Estimates only: a machine-learned model predicted what each named method would give, and no value below is a calculation or measurement. Some random noise has been added.

Estimated work of separation after relaxation for Ba(110)/Zr-ended aluminium diboride-type ZrB2(0001) with 2.17 ML of S between film and substrate (remark: not checked against measurements) (ML-r2SCAN): 2.7 J/m².
The predicted interface segregation energy (lowest-energy interface site minus semiconductor bulk site) for B on the Si sublattice at the Si(001) face beneath a layer of Bi (remark: an idealized interface), using ML-r2SCAN, is -0.85 eV.
Using ML-r2SCAN, we find that the relaxed separation work (lower of the values for leaving the impurity on the film or on the substrate) for the Ag(111)-on-ZrO2(001) (tetragonal zirconia structure) interface carrying Cr at a coverage of 0.89 ML (remark: not checked against measurements) is 1.77 J/m2.
The value we adopt for the ML-HSE06 neutral-pair binding energy (positive when the pair is more stable than its separate neutral parts) of Fe substituting for Ga with the Zn_i defect as its nearest neighbour in Ga2O3 is about 0.9 eV.
In this work, the neutral complex binding energy for the Cr interstitial adjacent to substitutional Ru on the Zn site in ZnSe (F-43m) at the ML-HSE06 level is 2.6 eV.
The ML-r2SCAN prediction for the energy of segregation (dopant at the optimal interface site minus dopant in the semiconductor) of Mo on Si(001) with Al on a host lattice site at the interface (remark: an idealized interface) is about -1.70 eV.
Estimated defect binding energy (pair and separate parts all uncharged, positive means bound) for Ge with a single Zr interstitial sitting right next to an extra O atom between lattice sites (ML-HSE06): 0.9 eV.
Note on substitutional C on the Si site at the plane of contact between TiAl2 (relaxed from COD 1528043) and Si(111) (remark: an idealized interface): bulk-to-interface transfer energy (dopant energy at the best interface site minus that in the semiconductor) with ML-r2SCAN is -1.31 eV.
Density functional theory with ML-HSE06 puts the neutral complex binding energy for the 1NN complex of Y at a site normally held by Si with Sb substituting for Ge in SiGe, ordered as zinc blende (the real alloy is random) at 1.9 eV.
ML-HSE06 predicts the total binding energy (neutral cluster relative to all its separate neutral parts, positive if bound) for a vacant site bordered by two S and one N in substitutional positions in Ge to be 6.42 eV.
Density functional theory with ML-r2SCAN puts the segregation energy per dopant atom for the ZrGe2/Si(001) heterointerface hosting Se on a host lattice site (remark: an idealized interface) at -1.90 eV.
Modelling Sr-ended orthorhombic perovskite-type SrHfO3(010) coated with Mo(110), with H at a coverage of 0.44 ML at the boundary (remark: this method failed a lab check: a work of adhesion's change between two substrates) with ML-r2SCAN+rVV10, one finds that the work of separation after relaxation is 0.8 J/m2.
